A fitted model's guesses (not first-principles results):

According to ML-DFT-r2SCAN, Fe₁₁Mn₃Ti₁₃Ca₆B₁₂ (P4̄m2, #115) has an abs. cross section per particle volume (small sphere in water, 700–1350 nm) of 5.24 μm²/μm³.
At the ML-DFT-r2SCAN level, Zn₄Ca (I4/mmm, #139) shows an abs. cross section per particle volume (small sphere in water, 700–1350 nm) of 2.85 μm²/μm³.
At the ML-DFT-r2SCAN level, Ir₆Nb₅Ti (Immm, #71) shows an abs. cross section per particle volume (small sphere in water, 700–1350 nm) of 4.29 μm²/μm³.
According to ML-DFT-r2SCAN, Y7Si12Ag2Ir9Pd4 (P-4m2) has an abs. cross section per particle volume (small sphere in water, 700–1350 nm) of 5.92 μm²/μm³.
According to ML-DFT-r2SCAN, MgFe4Si3Ni3P15 (Im-3) has an abs. cross section per particle volume (small sphere in water, 700–1350 nm) of 1.93 μm²/μm³.
According to ML-DFT-r2SCAN, Al₈Pd₄Fe₃ (Pm3̄m, #221) has an abs. cross section per particle volume (small sphere in water, 700–1350 nm) of 5.60 μm²/μm³.
According to ML-DFT-r2SCAN, PdSn₆Sb (I4/mmm, #139) has an abs. cross section per particle volume (small sphere in water, 700–1350 nm) of 1.95 μm²/μm³.
According to ML-DFT-r2SCAN, Cu₅FeBe₆ (Cmmm, #65) has an abs. cross section per particle volume (small sphere in water, 700–1350 nm) of 3.99 μm²/μm³.
According to ML-r²SCAN+rVV10, BiAlMnSc₂ (P2₁, #4) has an abs. cross section per particle volume (small sphere in water, 700–1350 nm) of 5.06 μm²/μm³.
According to ML-DFT-r2SCAN, Zr4RuRh (P4/mmm) has an abs. cross section per particle volume (small sphere in water, 700–1350 nm) of 4.54 μm²/μm³.
At the ML-DFT-r2SCAN level, PtNb₂Ti (P4₂/mmc, #131) shows an abs. cross section per particle volume (small sphere in water, 700–1350 nm) of 2.86 μm²/μm³.
According to ML-DFT-r2SCAN, La2CaAs2 (P4/mbm) has an abs. cross section per particle volume (small sphere in water, 700–1350 nm) of 5.98 μm²/μm³.